# Estimates from a network trained on simulations for possibly hypothetical materials (not simulated directly)

Calculations on amorphous Al85Sc15 oxynitride with 72% N with ML-r2SCAN+rVV10 (remark: a learned potential made the glass) yield a Young's modulus of 201 GPa. With ML-r2SCAN+rVV10, we obtain for amorphous Ge78Zn10Sn6Ta6 oxide (remark: a learned potential made the glass) a Young's modulus of 54 GPa. Calculations on amorphous Zn–Te (16 at.% Zn and 84 at.% Te) with ML-r2SCAN+rVV10 (remark: a learned potential made the glass) yield a Young's modulus of 22 GPa. Calculations on amorphous Fe–Si–B (69 at.% Fe, 12 at.% Si and 19 at.% B) with ML-r²SCAN (remark: a learned potential made the glass; the modulus is about 15% above a fully relaxed glass's) yield a Young's modulus of 180 GPa. Calculations on amorphous Zr80H20 at 2.240 g/cm³ with ML-r2SCAN+rVV10 (remark: a learned potential made the glass) yield a Young's modulus of 79 GPa. Calculations on amorphous BaGeHfOx (Ba:Ge:Hf = 51:37:12) with ML-r2SCAN+rVV10 (remark: a learned potential made the glass) yield a Young's modulus of 52 GPa. Calculations on amorphous AlHfLaOx (Al:Hf:La = 60:26:14) with ML-r2SCAN+rVV10 (remark: a learned potential made the glass) yield a Young's modulus of 132 GPa. With ML-r2SCAN+rVV10, we obtain for amorphous Co82Zr18 oxide (remark: a learned potential made the glass) a Young's modulus of 115 GPa. With ML-r2SCAN+rVV10, we obtain for amorphous Ga–Si–Sb–Te (41 at.% Ga, 16 at.% Si, 12 at.% Sb and 31 at.% Te) (remark: a learned potential made the glass) a Young's modulus of 49 GPa. With ML-r2SCAN+rVV10, we obtain for amorphous SiMgAlOx (Si:Mg:Al = 61:30:9) (remark: a learned potential made the glass) a Young's modulus of 85 GPa. Calculations on amorphous aluminum hafnium barium oxide (Hf/(Al+Hf+Ba) = 0.09, Ba/(Al+Hf+Ba) = 0.04) with ML-r2SCAN+rVV10 (remark: a learned potential made the glass) yield a Young's modulus of 147 GPa. With ML-r2SCAN+rVV10, we obtain for amorphous tin germanium oxide (Ge/(Sn+Ge) = 0.26) (remark: a learned potential made the glass) a Young's modulus of 109 GPa. With ML-r2SCAN+rVV10, we obtain for amorphous Si-Lu-B-O-N (cation ratio Si:Lu:B = 50:36:14, N/(N+O) = 0.55) (remark: a learned potential made the glass) a Young's modulus of 132 GPa. With ML-r2SCAN+rVV10, we obtain for amorphous ZnGeWOx (Zn:Ge:W = 59:30:11) (remark: a learned potential made the glass) a Young's modulus of 74 GPa. Calculations on amorphous LaTiYOx (La:Ti:Y = 62:19:19) with ML-r2SCAN+rVV10 (remark: a learned potential made the glass) yield a Young's modulus of 89 GPa. With ML-r2SCAN+rVV10, we obtain for amorphous Sn–Ge–Se (13 at.% Sn, 57 at.% Ge and 30 at.% Se) (remark: a learned potential made the glass) a Young's modulus of 50 GPa. With ML-r2SCAN+rVV10, we obtain for amorphous TaBHfOx (Ta:B:Hf = 75:19:6) (remark: a learned potential made the glass) a Young's modulus of 86 GPa. Calculations on amorphous lead silicon oxide (Si/(Pb+Si) = 0.04) with ML-r2SCAN+rVV10 (remark: a learned potential made the glass) yield a Young's modulus of 30 GPa. Calculations on amorphous Ga–Te (14 at.% Ga and 86 at.% Te) with ML-r2SCAN+rVV10 (remark: a learned potential made the glass) yield a Young's modulus of 21 GPa. Calculations on amorphous Hf–Si–N–H (16 at.% Hf, 23 at.% Si, 51 at.% N and 10 at.% H, 2.983 g/cm3) with ML-r2SCAN+rVV10 (remark: a learned potential made the glass) yield a Young's modulus of 241 GPa. Calculations on amorphous TeBaOx (Te:Ba = 71:29) with ML-r2SCAN+rVV10 (remark: a learned potential made the glass) yield a Young's modulus of 34 GPa. With ML-r2SCAN+rVV10, we obtain for amorphous Hf50Al50 oxynitride with 7% N (remark: a learned potential made the glass) a Young's modulus of 159 GPa. Calculations on amorphous Ta–B (12 at.% Ta and 88 at.% B) with ML-r²SCAN (remark: a learned potential made the glass; the modulus is about 15% above a fully relaxed glass's) yield a Young's modulus of 262 GPa. With ML-r2SCAN+rVV10, we obtain for amorphous InGeOx (In:Ge = 53:47) (remark: a learned potential made the glass) a Young's modulus of 92 GPa. With ML-r2SCAN+rVV10, we obtain for amorphous Ge–Sb–Te–Se (46 at.% Ge, 2 at.% Sb, 22 at.% Te and 30 at.% Se) (remark: a learned potential made the glass) a Young's modulus of 28 GPa. With ML-r²SCAN, we obtain for amorphous Ni–B (48 at.% Ni and 52 at.% B) (remark: a learned potential made the glass; the modulus is about 15% above a fully relaxed glass's) a Young's modulus of 187 GPa. Calculations on amorphous Hf93Zr7 oxynitride with 6% N with ML-r2SCAN+rVV10 (remark: a learned potential made the glass) yield a Young's modulus of 154 GPa. With ML-r²SCAN, we obtain for amorphous Co–Zr–Ta–P (72 at.% Co, 9 at.% Zr, 5 at.% Ta and 14 at.% P) (remark: a learned potential made the glass; the modulus is about 15% above a fully relaxed glass's) a Young's modulus of 159 GPa. With ML-r2SCAN+rVV10, we obtain for amorphous In35Zr27Ge20Al18 oxide (remark: a learned potential made the glass) a Young's modulus of 113 GPa. Calculations on amorphous Zr39Hf38Sr23 oxide with ML-r2SCAN+rVV10 (remark: a learned potential made the glass) yield a Young's modulus of 112 GPa. With ML-r2SCAN+rVV10, we obtain for amorphous GaAlZnOx (Ga:Al:Zn = 55:29:16) (remark: a learned potential made the glass) a Young's modulus of 117 GPa. With ML-r2SCAN+rVV10, we obtain for amorphous Mg–Te–S (18 at.% Mg, 20 at.% Te and 62 at.% S) (remark: a learned potential made the glass) a Young's modulus of 24 GPa.